Formula & Space group & Method & Bulk modulus B$_0$ [GPa] \\
\hline
W2ReRh3 & P2/c & ML-r2SCAN & 329 \\